CaCd3Si4O12 (C2) by ML-r2SCAN+U shifted to the HSE06 gap => direct absorption onset at α = 1 μm⁻¹ 5.38 eV